A fitted model's guesses.

## MgMoF5 [C2/c], (001) facet, from the bulk band edges
ML-HSE results
ionisation energy: 7.58 eV

## CsNH2 [P21/m], (110) facet, from the bulk band edges
ML-r²SCAN+rVV10 results
ionisation energy: 2.87 eV

## AgUO2(BO3) [Pbcm], (010) facet, from the bulk band edges
ML-HSE results
ionisation energy: 7.35 eV

## KBF4 [Pnma], (001) surface, from the bulk band edges
ML-r²SCAN results
ionisation energy: 9.52 eV

## InAlO3 [Pna21], (010) facet, from the bulk band edges
ML-HSE results
ionisation energy: 8.60 eV

## antiperovskite Sr3GeO [Pnma], (001) facet, from the bulk band edges
ML-HSE results
ionisation energy: 1.83 eV

## CaAgVO4 [P21/m], (10-1) facet, from the bulk band edges
ML-r²SCAN results
ionisation energy: 6.40 eV

## Ag2MgSnSe4 [I-42m], (001) facet, from the bulk band edges
ML-HSE results
ionisation energy: 5.59 eV

## Fr3AlBAsP2 [P-1], (102) facet, from the bulk band edges
ML-r²SCAN+rVV10 results
ionisation energy: 3.00 eV

## Ca6Nb2AgClO12 [P63], (10-10) facet, from the bulk band edges
ML-HSE results
ionisation energy: 6.07 eV

## KEuGe2O6 [C2/c], (010) facet, from the bulk band edges
ML-r²SCAN results
ionisation energy: 5.96 eV

## As2Se2O [R3m], (11-20) surface, from the bulk band edges
ML-r²SCAN+rVV10 results
ionisation energy: 5.20 eV

## Sc6WO12 [R-3], (10-11) facet, from the bulk band edges
ML-r²SCAN results
ionisation energy: 7.23 eV

## Ca2AlVO5 [Cm], (021) facet, from the bulk band edges
ML-HSE results
ionisation energy: 4.42 eV

## BaMnO2At [Cmcm], (131) facet, from the bulk band edges
ML-r²SCAN+U results
ionisation energy: 5.06 eV

## Cs2SrTl2Te4 [P-1], (121) facet, from the bulk band edges
ML-HSE results
ionisation energy: 4.41 eV

## Y2BaO4 [C2/m], (001) facet, from the bulk band edges
ML-HSE results
ionisation energy: 5.75 eV

## Zn3CdPt4S12 [R-3], (11-20) surface, from the bulk band edges
ML-r²SCAN results
ionisation energy: 6.19 eV

## Ba2SnTe2Se2 [P21/m], (10-2) surface, from the bulk band edges
ML-r²SCAN+rVV10 results
ionisation energy: 4.28 eV

## MgBeS2 [Pna21], (010) facet, from the bulk band edges
ML-HSE results
ionisation energy: 7.06 eV

## MgV2O6 [P42/mnm], (001) facet, from the bulk band edges
ML-r²SCAN+U results
ionisation energy: 6.47 eV

## Ba2CaTeO6 [P21/c], (010) facet, from the bulk band edges
ML-r²SCAN results
ionisation energy: 6.39 eV

## NaTbO2 [R-3m], (0001) facet, from the bulk band edges
ML-r²SCAN results
remark: 4f levels left out
ionisation energy: 2.77 eV

## ZnP2N4 [I-4], (110) facet, from the bulk band edges
ML-r²SCAN results
ionisation energy: 7.55 eV

## Be3AsN [C2/m], (100) surface, from the bulk band edges
ML-HSE results
ionisation energy: 4.82 eV

## SrMgF4 [Cmc21], (110) surface, from the bulk band edges
ML-r²SCAN results
ionisation energy: 8.14 eV

## Ba8Te3Se4S [Pm], (10-1) surface, from the bulk band edges
ML-HSE results
ionisation energy: 4.76 eV

## C6TeO12 [R-3], (21-31) facet, from the bulk band edges
ML-HSE results
ionisation energy: 7.82 eV

## NaMo6Cl13 [P-1], (010) facet, from the bulk band edges
ML-HSE results
ionisation energy: 7.01 eV

## La3Th3PaO13 [R3m], (10-14) surface, from the bulk band edges
ML-r²SCAN results
ionisation energy: 5.48 eV

## Y2Zn2O5 [P-3m1], (02-21) surface, from the bulk band edges
ML-r²SCAN results
ionisation energy: 5.32 eV

## LuO2 [P4/ncc], (001) facet, from the bulk band edges
ML-HSE results
ionisation energy: 7.48 eV